Estimated by a model fitted to DFT

ML-estimated HSE06 run on silicon, substitutional sulfur on the silicon sublattice next to interstitial lithium finished: stabilization energy of the pair in S_Si(+1) + Li_i(+1) → S_Si–Li_i(+2) = -0.16 eV
ML-predicted HSE06 run on β-Si3N4, C replacing a N atom next to S on the N site finished: binding energy, neutral complex from neutral partners = 3.38 eV
surrogate HSE06 run on bixbyite In2O3, nearest-neighbour pair of the In monovacancy and Ga substituting for In finished: complex binding energy for total charge 0 = 0.35 eV
surrogate HSE06 run on 3C-SiC, substitutional S on the C site paired with the S-on-C substitution at nearest-neighbour distance finished: binding energy of the complex formed via S_C(+2) + S_C(+2) + 2 e⁻ → S_C–S_C(+2) = -0.88 eV
ML-estimated HSE06 run on α-quartz silica [P3221], pair made of a Cu-on-Si substitution and the vanadium interstitial finished: Eb (isolated defects minus complex) for Cu_Si^0 + vanadium_i^+2 -> (Cu_Si–vanadium_i)^+2 = 2.63 eV
ML-estimated HSE06 run on monoclinic HfO2 [P21/c], manganese substituting for hafnium next to zirconium replacing a hafnium atom finished: binding energy with the Fermi level at the conduction band's bottom = 0 eV
estimated HSE06 run on α-Al2O3, Se on the O sublattice immediately neighbouring P on the O sublattice finished: binding energy (positive if they attract) (between neutral defects) = 0.66 eV
surrogate HSE06 run on wurtzite BeO, Zn-on-Be substitution and substitutional Ca on the Be site on neighbouring sites finished: complex binding energy, Ca_Be(+1) + Zn_Be(+1) → Ca_Be–Zn_Be(+2) = -0.17 eV
ML-HSE06 run on wurtzite GaN, interstitial Cl next to interstitial Na finished: binding energy of the +1 complex = 0.35 eV
ML-estimated HSE06 run on 2H-MoS2 [P63/mmc], C atom occupying a S site next to Y replacing a Mo atom finished: pair binding energy at total charge -2 = 0.37 eV
ML-predicted HSE06 run on zinc-blende GaAs, Cu_i-Li_i pair finished: energy released by the reaction Cu_i(+1) + Li_i(+1) → Cu_i–Li_i(+2) = -0.14 eV
surrogate HSE06 run on wurtzite ZnO [P63mc], Cl interstitial beside a F_O substitution finished: binding energy at E_F = the valence band's top = -0.47 eV
ML-predicted HSE06 run on wurtzite AlN, interstitial Be as a nearest neighbour of substitutional Ta on the Al site finished: binding energy (attraction positive) for Ta_Al(+1) + Be_i(0) → Ta_Al–Be_i(+1) = 1.14 eV
surrogate HSE06 run on h-BN [P63/mmc], complex of I in place of one N atom and O at a N site finished: charge-conserving binding energy for I_N(0) + O_N(+1) → I_N–O_N(+1) = 0.68 eV
surrogate HSE06 run on α-quartz GeO2 [P3121], complex of a V_Ge vacancy and interstitial lithium finished: binding energy (positive if they attract) (v_Ge(-4) + Li_i(+1) → v_Ge–Li_i(-3)) = 5.06 eV
surrogate HSE06 run on monoclinic ZrO2, complex of a C_Zr substitution and hafnium on the zirconium site finished: energy lowering upon pairing, C_Zr(-4) + Hf_Zr(0) → C_Zr–Hf_Zr(-4) = 0.13 eV
ML-estimated HSE06 run on β-Ga2O3, Cl on O's site next to Na on Ga's site finished: binding energy of the pair in charge state +1 = 0.82 eV
ML-HSE06 run on HfZrO4 [Pc], C_Hf-Si_Hf pair, an ordered alloy finished: association energy for C_Hf(-4) + Si_Hf(-1) → C_Hf–Si_Hf(-5) = 0.69 eV
estimated HSE06 run on zinc-blende InP [F-43m], Ge on In's site next to Na on In's site finished: reaction energy gain for Ge_In(+1) + Na_In(-2) → Ge_In–Na_In(-1) = 0.68 eV
ML-HSE06 run on MgO [Fm-3m], single As atom replacing O next to Sc substituting for Mg finished: binding energy (positive if they attract) (between neutral defects) = 4.06 eV